Q: What does ML-r2SCAN+rVV10 and r2SCAN give for CaMg3Se2S2 (P3m1, No. 156)?
A: The largest longitudinal d is 9 pC/N.